Within ML-r²SCAN, orthorhombic Sr3Tl8Co3Sn2Mo6 (Amm2) is found to have a bulk resistivity at room temperature of 150 uOhm cm.

tetragonal Y5Cu2In (I4/mcm) was studied in ML-r²SCAN, where its bulk resistivity at room temperature equals 142 uOhm cm.

Within ML-r²SCAN, orthorhombic ScInSn (Cmcm) is found to have a bulk resistivity at room temperature of 22 uOhm cm.

monoclinic CrMn2As3 (P2/m) was studied in ML-r²SCAN, where its bulk resistivity at room temperature equals 37 uOhm cm.

Within ML-r²SCAN, tetragonal Pm3In2Cu12Ge5 (P4/mmm) is found to have a bulk resistivity at room temperature of 17 uOhm cm.

Within ML-r²SCAN, hexagonal ScVB4 (P6/mmm) is found to have a bulk resistivity at room temperature of 9 uOhm cm.

Within ML-PBEsol + SOC, rhombohedral SrTe14AsPt22 (R32) is found to have a bulk resistivity at room temperature of 64 uOhm cm.

rhombohedral CsPd7 (R-3m) was studied in ML-r²SCAN, where its bulk resistivity at room temperature equals 48 uOhm cm.

Within ML-r²SCAN, La13Zn3InAu7 (P4mm) is found to have a bulk resistivity at room temperature of 112 uOhm cm.

hexagonal Si2PtCuSb2 (P-6m2) was studied in ML-r²SCAN, where its bulk resistivity at room temperature equals 22 uOhm cm.

Within ML-r²SCAN, monoclinic LaSi4Ge3Sb3Au (Pc) is found to have a bulk resistivity at room temperature of 70 uOhm cm.

Within ML-r²SCAN, orthorhombic NZr2O (Pnna) is found to have a bulk resistivity at room temperature of 57 uOhm cm.

Within ML-r²SCAN, orthorhombic NdN (Pmmn) is found to have a bulk resistivity at room temperature of 71 uOhm cm.

cubic Sc3ZrN (Pm-3m) was studied in ML-PBEsol, where its bulk resistivity at room temperature equals 62 uOhm cm.

Within ML-r²SCAN, cubic Pt3Ge (Pm-3m) is found to have a bulk resistivity at room temperature of 49 uOhm cm.

Within ML-r²SCAN, monoclinic Pb8Bi (Pc) is found to have a bulk resistivity at room temperature of 69 uOhm cm.

triclinic Al3MgO (P1) was studied in ML-r²SCAN, where its bulk resistivity at room temperature equals 18 uOhm cm.

Within ML-PBEsol, tetragonal CaRh2AuB (P4mm) is found to have a bulk resistivity at room temperature of 11 uOhm cm.

cubic HfGe (Pm-3m) was studied in ML-r²SCAN, where its bulk resistivity at room temperature equals 52 uOhm cm.

AlSi6 (Cmmm) was studied in ML-r²SCAN, where its bulk resistivity at room temperature equals 25 uOhm cm.

orthorhombic GdAs2 (Pnma) was studied in ML-r²SCAN, where its bulk resistivity at room temperature equals 68 uOhm cm.

Within ML-r²SCAN, orthorhombic CeNiGe3 (Cmmm) is found to have a bulk resistivity at room temperature of 44 uOhm cm.

Within ML-PBEsol + SOC, tetragonal Mn9Ga5Al2 (P4/mmm) is found to have a bulk resistivity at room temperature of 52 uOhm cm.

SrCu4AsP2 (P4/mmm) was studied in ML-PBEsol, where its bulk resistivity at room temperature equals 22 uOhm cm.

Within ML-PBEsol, orthorhombic GdCu2 (Cmcm) is found to have a bulk resistivity at room temperature of 30 uOhm cm.

Within ML-r²SCAN, trigonal Al9O (P3m1) is found to have a bulk resistivity at room temperature of 10 uOhm cm.

tetragonal Mn3PdPt12 (P4/mmm) was studied in ML-PBEsol, where its bulk resistivity at room temperature equals 14 uOhm cm.

Within ML-r²SCAN, tetragonal IrAu7Zn8Sn8 (P-42m) is found to have a bulk resistivity at room temperature of 18 uOhm cm.

Within ML-r²SCAN, cubic Hf2C (Fd-3m) is found to have a bulk resistivity at room temperature of 28 uOhm cm.

Within ML-r²SCAN, orthorhombic ZrCuGeP (Amm2) is found to have a bulk resistivity at room temperature of 24 uOhm cm.

Within ML-PBEsol, Nb3SiTi (Cmcm) is found to have a bulk resistivity at room temperature of 54 uOhm cm.

Within ML-r²SCAN, Sn2Nb9Tc (Pmm2) is found to have a bulk resistivity at room temperature of 85 uOhm cm.